Surrogate-model predictions

1. wurtzite GaN, arsenic replacing a gallium atom paired with a gallium vacancy: surrogate HSE06 charge-neutral pair binding energy 4.26 eV
2. bulk hexagonal BN, complex of a Mg_B substitution and a missing nitrogen atom: estimated HSE06 binding energy of the +1 complex 3.79 eV
3. periclase (MgO), nearest-neighbour configuration of the La_Mg substitutional defect and Re at a site normally held by Mg: surrogate HSE06 binding energy (positive if they attract) (La_Mg(+1) + Re_Mg(-1) + e⁻ → La_Mg–Re_Mg(-1)) 1 eV
4. 2H-WSe2, Ti on the W sublattice next to Ti at a site normally held by W: ML-HSE06 (remark: shallow levels aren't counted) location of ε(-1/-2) above the valence band edge 0.54 eV
5. β-Ga2O3 (space group C2/m), In on Ga's site next to Mo on Ga's site: ML-HSE06 binding energy (Fermi level at the host's own trapped hole's level) -0.08 eV
6. orthorhombic Si2N2O, nearest-neighbour pair of Se on the O sublattice and Ga at a site normally held by Si: ML-predicted HSE06 (remark: shallow levels aren't counted) E_C − ε(0/-1) 4.44 eV
7. Hf0.5Zr0.5O2 in hafnia's polar orthorhombic form, with Hf and Zr in alternate (001) planes, complex of O at a Hf site and Sr replacing a Zr atom: ML-estimated HSE06 (remark: shallow levels aren't counted) position of the -4/-6 level above the VBM 4.55 eV
8. 3C-SiC, Ti on interstitial sites [0]: ML-predicted HSE06 kinetic barrier to long-range diffusion 2.31 eV
9. TiC (space group Fm-3m), vacancy-mediated Ag diffusion, rock-salt, on C's site, paired with a vacancy of C: ML-r2SCAN migration barrier 4.79 eV
10. alpha-Al2O3 (space group R-3c), complex of a Te_O substitution and an extra, interstitial Fe atom: ML-predicted HSE06 (remark: shallow levels aren't counted) +4/+3 level relative to the VBM 0.84 eV
11. Y2O3 (space group Ia-3), argon migration by the interstitial mechanism, bixbyite, charge 0: ML-HSE06 diffusion barrier 1.68 eV
12. monoclinic HfO2, C on Hf's site next to In on Hf's site: estimated HSE06 stabilization energy of the pair in C_Hf(+2) + In_Hf(0) → C_Hf–In_Hf(+2) 1.05 eV
13. cubic ZnSe, single Cr interstitial as a nearest neighbour of K at a site normally held by Zn: surrogate HSE06 (remark: shallow levels aren't counted) +1/0 thermodynamic level (from VBM) 1.03 eV
14. wurtzite ZnO (space group P63mc), Re_Zn-Li_i pair: ML-HSE06 pair binding energy at total charge +2 -0.51 eV
15. cubic BAs (space group F-43m), nearest-neighbor pair of a F atom occupying an As site and Cl replacing an As atom: surrogate HSE06 binding energy of the -1 complex 1.57 eV
16. quartz-type GeO2, W substituting for Ge with a vacancy left by a missing O atom as its nearest neighbour: ML-HSE06 reaction energy gain for W_Ge(0) + v_O(0) + e⁻ → W_Ge–v_O(-1) 0.63 eV
17. zinc-blende GaSb, nearest-neighbor pair of a H_i interstitial and scandium on the gallium site: estimated HSE06 binding energy (positive if they attract) (Fermi level at mid-gap) 0.22 eV
18. hexagonal La2O3 (space group P-3m1), S_O-Sr_La pair: ML-predicted HSE06 (remark: shallow levels aren't counted) transition level above valence band (+3/+1) 1.65 eV
19. zinc-blende GaAs (space group F-43m), F at a site normally held by As paired with Ge on the Ga sublattice at nearest-neighbour distance: surrogate HSE06 binding energy (positive if they attract) (between neutral defects) 0.84 eV
20. bixbyite In2O3, nearest-neighbour configuration of a single Sn atom replacing In and As substituting for O: estimated HSE06 binding energy for As_O(+5) + Sn_In(+1) → As_O–Sn_In(+6) -1.53 eV
21. GaP, Ta_i with charge +4, zinc-blende: ML-estimated r2SCAN migration barrier 2.23 eV
22. 2H-WS2 (space group P63/mmc), C substituting for S and an interstitial Mn atom side by side: ML-HSE06 binding energy evaluated at the valence band's top 1.6 eV
23. alpha-quartz SiO2 (space group P3221), copper substituting for silicon next to strontium on the silicon site: ML-HSE06 (remark: shallow levels aren't counted) thermodynamic -3/-4 level above the valence band 4.81 eV
24. silicon, interstitial Cl next to interstitial O: ML-HSE06 binding energy for Cl_i(+1) + O_i(0) → Cl_i–O_i(+1) 0.72 eV
25. monoclinic ZrO2 (space group P21/c), first-neighbour pair formed by Ba on the Zr sublattice and one Al atom in place of a host Zr atom: estimated HSE06 binding energy (positive if they attract) (Al_Zr(0) + Ba_Zr(0) → Al_Zr–Ba_Zr(0)) 1.89 eV
26. bixbyite Sc2O3, S_O-Se_O pair: ML-predicted HSE06 (remark: shallow levels aren't counted) thermodynamic -1/-2 level above the valence band 5.65 eV
27. zinc-blende InP, Na on In's site next to P on In's site: estimated HSE06 (remark: shallow levels aren't counted) (+1/0) level measured from the valence band maximum 0.05 eV
28. CaF2 (space group Fm-3m), Si occupying one F site next to one Na atom in place of a host Ca atom: ML-HSE06 (remark: shallow levels aren't counted) +2/0 thermodynamic level (from VBM) 4.77 eV
29. InGaZnO4 (space group P2/m), K occupying one Ga site in the first coordination shell of Mg on the Zn sublattice, an ordered alloy: ML-HSE06 (remark: shallow levels aren't counted) transition level above valence band (+2/+1) 0.2 eV
30. diamond-cubic Ge (space group Fd-3m), Te_Ge-Cl_i pair: estimated HSE06 neutral-state association energy 0.73 eV
31. diamond, Fe in interstitial configuration in charge state +2: ML-predicted r2SCAN migration barrier 2 eV
32. rhombohedral perovskite LaAlO3, Fe_La-Mo_La complex: surrogate HSE06 binding energy (positive if they attract) (Fermi level at mid-gap) 0.53 eV